Predictions of a model fitted to DFT for known or invented materials (not calculations):

an ML model of the study of a defect (r2SCAN+rVV10, against HSE06's band edges, with one trapped carrier's self-interaction removed) predicts that a S atom occupying a P lattice site in N4 P2 Sn1 (Pna2₁) (remark: further charges may be stable) has a defect formation energy for a midgap Fermi level, minimized over the allowed atomic chemical potentials of 4.04 eV.

ML-r2SCAN with HSE06 band edges predicts that Ho on Al's site in Ca2Al2O5 (Ima2) (in the growth that favours it most) (remark: further charges may be stable) has a ΔH_f (E_F = E_VBM + E_g/2) of 1.38 eV.

ML-r2SCAN+rVV10 with HSE06 band edges predicts that a P interstitial defect in ordered Mg₀.₇₅Hg₀.₂₅Se (P4̄3m) (in the growth that favours it most) (remark: further charges may be stable) has a ΔH_f (E_F = E_VBM + E_g/2) of 2.62 eV.

an ML model of the study of a defect (r2SCAN+rVV10, against HSE06's band edges, with one trapped carrier's self-interaction removed) gives a Cl atom occupying a S lattice site in Ga1 Li1 S5 Zn3 (I4̄) (remark: further charges may be stable) a defect formation energy for a midgap Fermi level, minimized over the allowed atomic chemical potentials of 0.55 eV.

ML-r2SCAN+rVV10 with HSE06 band edges predicts that Zn vacancy in ZnHg3S4 (P-43m) (in the growth that favours it most) (remark: further charges may be stable) has a ΔH_f (E_F = E_VBM + E_g/2) of 1.54 eV.

ML-r2SCAN with HSE06 band edges gives a C atom occupying a N lattice site in Mg2 N3 Ta1 (C2/m) (in the growth that favours it most) (remark: further charges may be stable) a ΔH_f (E_F = E_VBM + E_g/2) of 1.60 eV.

ML-r2SCAN+rVV10 with HSE06 band edges predicts that S on the Cd site in Cd3 S2 Te1 (Fdd2) (in the growth that favours it most) (remark: further charges may be stable) has a ΔH_f (E_F = E_VBM + E_g/2) of 2.44 eV.

ML-r2SCAN with HSE06 band edges gives a native Ca interstitial in Ca1 F6 Hf1 (Cmme) (in the growth that favours it most) (remark: further charges may be stable) a ΔH_f (E_F = E_VBM + E_g/2) of -1.36 eV.

an ML model of the study of a defect (r2SCAN, against HSE06's band edges) gives interstitial H in AlPO4 (P2/c) (remark: further charges may be stable) a defect formation energy for a midgap Fermi level, minimized over the allowed atomic chemical potentials of 1.91 eV.

ML-r2SCAN+rVV10 with HSE06 band edges predicts that S on the Mg site in Al1 Mg1 Na1 S4 Zn1 (I4̄) (in the growth that favours it most) (remark: further charges may be stable) has a ΔH_f (E_F = E_VBM + E_g/2) of 1.74 eV.

ML-r2SCAN with HSE06 band edges gives a Te atom occupying a Bi lattice site in Bi2 O5 Zr1 (Cmc2₁) (in the growth that favours it most) (remark: further charges may be stable) a ΔH_f (E_F = E_VBM + E_g/2) of 0.23 eV.

ML-r2SCAN with HSE06 band edges gives a H interstitial defect in Lu1 Nb1 O4 (I4₁/a) (in the growth that favours it most) (remark: further charges may be stable) a ΔH_f (E_F = E_VBM + E_g/2) of 0.93 eV.